Within ML-r²SCAN+rVV10 shifted to the HSE06 gap, K3PdPa2Se6 (C2) is found to have a photovoltaic efficiency limit of a 0.5 μm film from direct optical transitions of 26.4 %.
Within ML-r²SCAN shifted to the HSE06 gap, Ac₂Ce₂BeZnN₆ (#82) is found to have a photovoltaic efficiency limit of a 0.5 μm film from direct optical transitions of 19.1 %.